A fitted model's guesses for real and hypothetical materials:

[ML-r2SCAN+rVV10] Zn3P2 (001) covered by LaTe (100) (remark: this method failed a lab check): ideal work of separation = 1.0 J/m^2